Approximate values from a learned model for real and hypothetical materials.

Crystal; Space group; Method; Remark; Result
Ba1 F6 O4 Zr3; Fm-3m, cubic; ML-HSE; -; predicted band gap 6.2 eV
Sb(0001)–TiO2(100) (rutile type) interface; -; ML-r²SCAN+rVV10; this method failed a lab check; work of separation 0.3 J/m²
As2 Br1 Nd5 O10(001) slab; C2/m, monoclinic; ML-r²SCAN+rVV10; 4f levels left out; ionization energy 5.8 eV
Hf4 Mn1 Pd3; P4/mmm, tetragonal; ML-r²SCAN; -; plasma frequency 4.4 eV